Estimates, from a fitted model

Each compound, then its ML-estimated highest phonon frequency ω_max [cm⁻¹]
cesium hexachlorotechnetate: 351
Er4HfMgPt4O17: 727
Zn6GaAs5: 256
HgAs2: 256
K3ScCl6: 321
Cs2PdN2: 1118
Na2H9Re: 1998
Rb2Mg4Co3W2O14: 868
Pb0.4Ba0.6O: 419
Mn4As6N12O: 913
Tb2S2O: 463
La4Mn3O4: 427
Fe0.96Zn0.04: 314
Ca2As0.38Cl1.62O7: 1035
LiBrF6: 633
V2SO6: 1158